Values estimated by a neural network for possibly hypothetical materials:

Formula  Symmetry  Theory  Remark  Result
MgO6Sr2Te  #225  ML-r2SCAN  -  mean electron mass 0.41 m_e
I-42d CaGeN2(110) on R-3m NaTmS2(10-14), fit 3  -  ML-r2SCAN+rVV10  this method failed a lab check  work of separation 1.05 J/m²